Properties predicted by machine learning:

ML-DFT (r2SCAN) gives tetragonal Ta₆Ti (space group #139) a R at λ = 650 nm of 60.9 %.
ML-DFT (r2SCAN) predicts that rhombohedral Hf₄Sc₂Fe₉Cu₃ (space group #160) has a R at λ = 650 nm of 59.1 %.
ML-DFT (r2SCAN) predicts that tetragonal BaRu₂Pt₂ (space group #139) has a R at λ = 650 nm of 59.3 %.
ML-DFT (r2SCAN) gives hexagonal CaPd₉Sb₂ (space group #187) a R at λ = 650 nm of 60.5 %.